ML-r²SCAN gives the (110) surface plane of orthorhombic Ba₃Ge₄Ni₄ (space group Immm, #71) a specific surface energy of 0.7 J/m².

ML-r²SCAN+rVV10 with HSE06 band edges predicts that the Pm-3m Ni₃Si(111)/P-3c1 Mg₄Ta₂O₉(0001) interface, coincidence cell 2 (remark: this method failed a lab check) has a Schottky barrier to the conduction band of 3.1 eV.

ML-r²SCAN+rVV10 with HSE06 band edges predicts that I-42d CuGaSe₂(110)/Pbcm CaNb₂O₄(010) has a valence band lineup (CuGaSe₂ measured from CaNb₂O₄) of -1.1 eV.

ML-r²SCAN+rVV10 predicts that K5SnBi2P (space group P21/c) has an isotopically pure average lattice thermal conductivity at 300 K (r2SCAN, BTE) of 0.4 W/(m K).

ML-r²SCAN predicts that tetragonal BaC₈Fr₂P₈Pt₂ (space group P4/mmm, #123) has a formation energy from the elements of -0.2 eV atom⁻¹.

ML-r²SCAN gives rhombohedral Bi₂CCu₇Ge₇Ti₇ (space group R3m, #160) a resistivity ρ at 300 K of 60 uOhm cm.

ML-r²SCAN+rVV10 predicts that the (102) surface plane of tetragonal BaCeSe₂ (space group P4/mmm, #123) has a specific surface energy of 0.6 J/m².

an ML model of the study of adsorption in HSE06 (starting from r²SCAN's structures) predicts that the (111) surface plane of monoclinic Br₃OV₂ (space group P2₁/m, #11) has a ΔE_ads(OH) at the HSE06 level of 0.0 eV.